Estimates, from a fitted model

# ML-estimated band-gap energy [eV]; ML-estimated volume per atom [Å^3]
SrScAgS₃ 2.3 21.2
K₆Sn₃Sb₄ 0.74 37.3
BaAg₂SnTe₃S 1.1 30.9
EuScAgS₃ [#63] 1.7 21.0
Fe₂Mn₂O₉ 1.0 11.52
Ba0.44Sr0.56O [Fm-3m] 4.8 18.82
HgAg₂SiS₄ 2.2 22.0
Cu₁₀Cd₂Sc₄Se₁₃ [#217] 1.1 20.4